Surrogate-model predictions

According to ML-r²SCAN+rVV10, tetragonal TiSb$_{2}$ (110) with a cubic HfN (100) overlayer has a work of separation per unit area of 1.63 J m⁻². According to ML-r²SCAN+rVV10, hexagonal LiPd (0001) with a hexagonal Ti$_{2}$AlC (0001) overlayer has a work of separation per unit area of 4.49 J m⁻². According to ML-r²SCAN+rVV10, cubic CsPbBr$_{3}$ (100) with a cubic CdSe (100) overlayer has a work of separation per unit area of 0.59 J m⁻². According to ML-r²SCAN+rVV10, cubic PbS (100) with an orthorhombic K$_{2}$PtS$_{2}$ (011) overlayer has a work of separation per unit area of 0.38 J m⁻². According to ML-r²SCAN+rVV10, Fm-3m TiC(100) on P63/mmc Ti2InN(0001) has a work of separation per unit area of 4.17 J m⁻². At the ML-r²SCAN+rVV10 level, Pm-3m HfRu(111) on I4/mmm Rb2HgO2(101) (remark: this method failed a lab check: work of separation) shows a work of separation per unit area of 2.04 J m⁻². According to ML-r²SCAN+rVV10, cubic La (100) with a tetragonal V$_{3}$B$_{2}$ (100) overlayer has a work of separation per unit area of 3.13 J m⁻². At the ML-r²SCAN+rVV10 level, triclinic HfZrO$_{4}$ (001) [baddeleyite (001)] with a cubic Ir (110) overlayer (remark: this method failed a lab check: work of separation) shows a work of separation per unit area of 2.01 J m⁻². At the ML-r²SCAN+rVV10 level, R32 Ni3Se2(10-11) on P6/mmm YSi2(10-11) shows a work of separation per unit area of 1.29 J m⁻². At the ML-r²SCAN+rVV10 level, hexagonal NiAs (10$\bar{1}$0) with a C49 ZrSi$_{2}$ (001) overlayer shows a work of separation per unit area of 1.85 J m⁻². According to ML-r²SCAN+rVV10, tetragonal ZnGeAs$_{2}$ (110) with a cubic ErAuSn (110) overlayer has a work of separation per unit area of 1.61 J m⁻². At the ML-r²SCAN+rVV10 level, monoclinic ScNbO$_{4}$ (110) with a cubic CsAu (110) overlayer shows a work of separation per unit area of 0.49 J m⁻². At the ML-r²SCAN+rVV10 level, α-B$_{6}$O (01$\bar{1}$2) with an orthorhombic Ag$_{2}$O$_{3}$ (010) overlayer shows a work of separation per unit area of 5.14 J m⁻². At the ML-r²SCAN+rVV10 level, NaCl-type NdS (100) with a cubic CoSi (100) overlayer shows a work of separation per unit area of 1.96 J m⁻². According to ML-r²SCAN+rVV10, tetragonal Ba$_{2}$ZrO$_{4}$ (001) with a hexagonal C (0001) overlayer (remark: this method failed a lab check: work of separation) has a work of separation per unit area of 0.45 J m⁻². According to ML-r²SCAN+rVV10, hexagonal KSnAs (10$\bar{1}$0) with an orthorhombic LaAsTe (001) overlayer has a work of separation per unit area of 0.65 J m⁻². According to ML-r²SCAN+rVV10, hexagonal WC (10$\bar{1}$0) with a tetragonal Ti$_{2}$N (111) overlayer has a work of separation per unit area of 5.14 J m⁻². According to ML-r²SCAN+rVV10, orthorhombic InPO$_{4}$ (011) with a hexagonal Ta$_{5}$N$_{6}$ (10$\bar{1}$0) overlayer (remark: this method failed a lab check: work of separation) has a work of separation per unit area of 2.66 J m⁻². According to ML-r²SCAN+rVV10, Pm-3m ScRh3(100) on Fm-3m Cs2TeBr6(100) (remark: this method failed a lab check: work of separation) has a work of separation per unit area of 0.54 J m⁻². According to ML-r²SCAN+rVV10, CsCl-type ThTe (110) with a cubic CoSi$_{2}$ (110) overlayer has a work of separation per unit area of 2.54 J m⁻². According to ML-r²SCAN+rVV10, hexagonal Zn (0001) with a CsCl-type NdCd (110) overlayer has a work of separation per unit area of 1.74 J m⁻². At the ML-r²SCAN+rVV10 level, orthorhombic FeP$_{2}$ (001) with a cubic Fe$_{4}$N (110) overlayer (remark: this method failed a lab check: work of separation) shows a work of separation per unit area of 3.45 J m⁻². At the ML-r²SCAN+rVV10 level, CsCl-type TmTl (110) with a hexagonal Ta$_{2}$GaC (0001) overlayer shows a work of separation per unit area of 3.17 J m⁻². According to ML-r²SCAN+rVV10, rhombohedral RbLuS$_{2}$ (10$\bar{1}$1) with a cubic Li$_{2}$AgSb (110) overlayer has a work of separation per unit area of 0.49 J m⁻².